Estimated by a model fitted to DFT

When YPtSb(110) [F$\bar{4}$3m] deposited on AlTaO$_4$(010) [Pbcn] is calculated with estimated r2SCAN+rVV10, the work of separation W$_{sep}$ is 1.2 J m⁻².
When CaSnO$_3$(001) covered by CuPd(110) is calculated with estimated r2SCAN+rVV10 (remark: this method failed a lab check: a work of adhesion's change between two substrates), the work of separation W$_{sep}$ is 1.5 J m⁻².